Machine-learning estimates, not calculations

[ML-estimated HSE] monoclinic HfO2 (P21/c), Be on Hf's site next to Be on Hf's site: binding energy (positive if they attract) (Be_Hf(-1) + Be_Hf(0) → Be_Hf–Be_Hf(-1)) = 1.7 eV
[estimated HSE] wurtzite GaN, C-for-Ga substitution paired with a Ta-for-Ga substitution: binding energy (positive if they attract) (C_Ga(+1) + Ta_Ga(0) + e⁻ → C_Ga–Ta_Ga(0)) = 1.12 eV